Please note that all values here are machine-learned estimates of the indicated method's results, not actual calculations or measurements. Some random noise has been added.

Estimated association energy for neutral pair from neutral constituents (isolated defects minus complex) for the Ru_Ge-Ba_Ge complex in zinc-blende SiGe (an ordered alloy) (surrogate HSE06): 1.1 eV.
For the cobalt–chromium complex (CoSi–CrSi) in diamond cubic Si (Fd-3m), the E_bind for neutral defects (positive means attraction) expected from surrogate HSE06 is 1.61 eV.
Here the binding energy E_b for neutral pair from neutral constituents (> 0 is attractive) for the B_i–Hf_i pair in elemental silicon is given by surrogate HSE06 as about 2.1 eV.
For the Na-Na pair (NaGe–NaSi) in zinc blende Si0.5Ge0.5 (#216, ordered arrangement of the alloy atoms), the association energy (energy released on pairing) for neutral defects at the surrogate HSE06 level of theory is 2.41 eV.
Next is W_Ge-In_Ge in zinc blende SiGe (alloy in an ordered configuration), where surrogate HSE06 puts the Eb for neutral pair from neutral constituents (isolated defects minus complex) at 0.6 eV.
Entry for a dopant-vacancy complex of composition B3SbV in Ge (remark: all defects neutral): surrogate HSE06 total vacancy-dopant binding energy = 1.9 eV.
Density functional theory with surrogate HSE06 puts the attachment energy (one extra neutral interstitial joining a neutral cluster, positive if bound) for an interstitial Ag atom trapped by a cluster of four In substituted next to a vacancy in diamond cubic Si at 1.9 eV.
We consider Ba on Si's site next to W on Si's site in zinc-blende SiGe (F-43m, an ordered alloy), for which the surrogate HSE06 E$_b$ (energy cost of separating the pair) for neutral defects is about 0.8 eV.
For the total binding energy (energy released on assembling the neutral cluster from isolated neutral defects) of the vacancy-dopant cluster Sn2SV in diamond-cubic Ge, surrogate HSE06 yields 3.3 eV.
If you need the interstitial detachment energy (cost of moving the added interstitial far from the cluster, all species neutral) for the vacancy-dopant cluster SnV in Si after capturing a single Na interstitial, surrogate HSE06 gives 1.8 eV.
Within surrogate HSE06, the binding energy E_b (neutral pair from neutral constituents, energy released on pairing) for the antimony–platinum complex (Sb_Si–Pt_Ge) in zinc-blende Si0.5Ge0.5 (F-43m, cubic, ordered alloy) comes to 1.3 eV.
Surrogate HSE06 association energy (neutral defects, energy cost of separating the pair) for Mg on Si's site next to interstitial Hf in zinc-blende SiGe (F-43m, an ordered alloy): 2.3 eV.
If surrogate HSE06 is used for a nearest-neighbor Cl_i–C_i pair in diamond cubic Si, the resulting binding energy (positive if they attract) (between neutral defects) is 0.98 eV.
Our surrogate HSE06 estimate of the complex binding energy (neutral pair from neutral constituents, energy released on pairing) for hydrogen at an interstitial site next to substitutional lanthanum on the silicon site in zincblende Si0.5Ge0.5 (F-43m, no. 216, alloy in an ordered configuration) is 2.0 eV.
We report the surrogate HSE06 binding energy (positive if they attract) (between neutral defects) for As on Si's site next to interstitial Nb in zinc-blende SiGe (F-43m, an ordered alloy) as about 0.5 eV.
At the surrogate HSE06 level, the binding energy (positive if they attract) (between neutral defects) for the complex formed by a Ba-on-Ge substitution and a Mg-on-Ge substitution in zinc blende SiGe (ordered mixed crystal) is about 2.2 eV.
Surrogate HSE06 predicts the binding energy of the added interstitial for the Cr_i defect bound to a monovacancy with three N substituted in its first shell in α-germanium (remark: all defects neutral) to be about 2.7 eV.
